Machine-learning estimates, not calculations

P63mc GaN(10-10) on Pmn21 Cu2CdSiS4(110) by ML-predicted r²SCAN+rVV10 -> work of interfacial separation 0.8 J m⁻²
orthorhombic Pd7Se4(010) with a hexagonal NbN(10-10) overlayer by ML-predicted r²SCAN+rVV10 -> work of interfacial separation 1.4 J m⁻²
orthorhombic BaBr2(001) with a TiSi2(010) (Fddd) overlayer by ML-predicted r²SCAN+rVV10 (remark: this method failed a lab check: work of separation) -> work of interfacial separation 0.8 J m⁻²
Pm-3m RuAl(100) on Fm-3m LaN(100) by ML-predicted r²SCAN+rVV10 (remark: this method failed a lab check: work of separation) -> work of interfacial separation 2.7 J m⁻²
monoclinic Pt3Si(11-1) with a hexagonal HfB2(0001) overlayer by ML-predicted r²SCAN+rVV10 -> work of interfacial separation 5.7 J m⁻²
B2 NdCd(100) with a trigonal SiTe2(0001) overlayer by ML-predicted r²SCAN+rVV10 -> work of interfacial separation 2.5 J m⁻²
tetragonal TiGa3(101) with a cubic Mo3Si(100) overlayer by ML-predicted r²SCAN+rVV10 -> work of interfacial separation 3.7 J m⁻²
tetragonal SrHBr(001) with a cubic MgAu(100) overlayer by ML-predicted r²SCAN+rVV10 (remark: this method failed a lab check: work of separation) -> work of interfacial separation 0.3 J m⁻²
I4/mcm Fe2B(001) on P-3m1 CaCd2P2(0001) by ML-predicted r²SCAN+rVV10 (remark: this method failed a lab check: work of separation) -> work of interfacial separation 1.9 J m⁻²
orthorhombic PtO2(010) with a tetragonal MoSi2(110) overlayer by ML-predicted r²SCAN+rVV10 (remark: this method failed a lab check: work of separation) -> work of interfacial separation 3.3 J m⁻²
orthorhombic IrGe(001) with an anti-ThCr2Si2-type Gd2BiO2(001) overlayer by ML-predicted r²SCAN+rVV10 -> work of interfacial separation 2.8 J m⁻²
body-centered cubic V(110) with a B2 LiTl(100) overlayer by ML-predicted r²SCAN+rVV10 -> work of interfacial separation 2.5 J m⁻²
hexagonal Ti(10-11) with a L12-ordered CuAu3(110) overlayer by ML-predicted r²SCAN+rVV10 -> work of interfacial separation 4.2 J m⁻²
P63/mmc Nb4AlC3(0001) on Pm-3m BaSnO3(110) by ML-predicted r²SCAN+rVV10 (remark: this method failed a lab check: work of separation) -> work of interfacial separation 3.2 J m⁻²
orthorhombic perovskite NdScO3(100) with a hexagonal WS2(0001) overlayer by ML-predicted r²SCAN+rVV10 -> work of interfacial separation 0.5 J m⁻²
corundum-type Mg4Nb2O9(0001) with an α-Ti3AlC2(0001) overlayer by ML-predicted r²SCAN+rVV10 (remark: this method failed a lab check: work of separation) -> work of interfacial separation 3 J m⁻²
orthorhombic PtO2(010) with an orthorhombic Pd2B(101) overlayer by ML-predicted r²SCAN+rVV10 (remark: this method failed a lab check: work of separation) -> work of interfacial separation 2.3 J m⁻²
hexagonal Mg(0001) with an orthorhombic CaAg(010) overlayer by ML-predicted r²SCAN+rVV10 -> work of interfacial separation 1.1 J m⁻²
wurtzite CuI(10-10) with a cubic TiN(100) overlayer by ML-predicted r²SCAN+rVV10 (remark: this method failed a lab check: work of separation) -> work of interfacial separation 0.6 J m⁻²
P-3m1 Ni2In3(0001) on Pm-3m HoTl(110) by ML-predicted r²SCAN+rVV10 -> work of interfacial separation 2 J m⁻²